Surrogate-model predictions for possibly hypothetical materials.

ML-r²SCAN+rVV10 run on Al1 In1 Na2 Te4 in Pna21 finished: static dielectric constant = 9.4
ML-r²SCANh run on Ge7 O16 Pd1 in Immm finished: static dielectric constant = 12.8
ML-HSE06+D3 run on Al15In5Bi4Te4P12 in P3 finished: static dielectric constant = 11.1
ML-r²SCAN+U and HSE06 run on Ni1 O10 U3 in P-1 finished: static dielectric constant = 14.0
ML-r²SCAN run on Ca1 Ni3 O6 Pt1 in R-3c finished: static dielectric constant = 12.4
ML-HSE run on scheelite-type cesium perrhenate finished: static dielectric constant = 5.18
ML-HSE run on scandium oxyorthosilicate in C2/c finished: static dielectric constant = 12.4
ML-r²SCAN run on Al4 Bi2 O18 Ra9 in P3 finished: static dielectric constant = 18.3
ML-r²SCAN run on C4H4O4Br2 in C2/c finished: static dielectric constant = 4.75
ML-r²SCAN and r²SCAN+rVV10 run on C26H8F2N4S4 in P-1 finished: static dielectric constant = 5.80
ML-r²SCAN0 run on Eu1 Ge2 K1 O6 in C2/c finished: static dielectric constant = 8.4
ML-r²SCAN run on La3BGa4O12 in R3c finished: static dielectric constant = 22.7
ML-r²SCANh run on F3 K1 Se1 Ti1 in Ama2 finished: static dielectric constant = 10.7
ML-r²SCAN run on Ca2OSe in Pmmn finished: static dielectric constant = 13.0
ML-r²SCAN+U and HSE06 run on Fe9 O10 S8 Ti2 W2 in Pm finished: static dielectric constant = 14.5
ML-r²SCAN run on AgSbO2 in C2/c finished: static dielectric constant = 10.7
ML-r²SCAN and r²SCAN+rVV10 run on Cs3KS4 in Immm finished: static dielectric constant = 6.07
ML-r²SCAN and r²SCAN+rVV10 run on Bi1 La1 Se6 Sr3 in R-3c finished: static dielectric constant = 19.2
ML-r²SCAN run on Cs1 H4 Li1 Mo2 N2 O6 in P-1 finished: static dielectric constant = 6.42
ML-r²SCAN run on B2 Cl1 Ho1 O6 Sr2 in P21/m finished: static dielectric constant = 9.9
ML-r²SCAN run on As4 O35 P6 Ti5 in P21 finished: static dielectric constant = 10.4
ML-r²SCANh run on Ca1 Cu1 In1 S3 Se4 in P-1 finished: static dielectric constant = 12.7
ML-r²SCAN and r²SCAN+rVV10 run on Hg2 Mg1 Te4 Zn1 in I-42m finished: static dielectric constant = 14.1
ML-r²SCAN run on Al2 Mg2 O5 in Pbam finished: static dielectric constant = 9.5
ML-r²SCAN run on As1 Be1 O4 Rb1 in C2/m finished: static dielectric constant = 6.38
ML-r²SCAN run on Ge7SiO16 in Fmmm finished: static dielectric constant = 13.3
ML-r²SCAN and r²SCAN+rVV10 run on Al1 As1 Br6 in P-1 finished: static dielectric constant = 7.6
ML-r²SCANh run on Ce1 Cu2 O2 Te2 Y1 in Cmc21 finished: static dielectric constant = 18.1
ML-r²SCAN run on lanthanum zinc pentaborate in P21/c finished: static dielectric constant = 9.8
ML-r²SCAN run on Nb1 S2 Se2 Tl3 in Fmm2 finished: static dielectric constant = 19.9
ML-HSE run on SrHO2 in P63/mmc finished: static dielectric constant = 8.5
ML-r²SCAN and HSE06 run on BaCeMn3NbO11 in P-1 finished: static dielectric constant = 25.3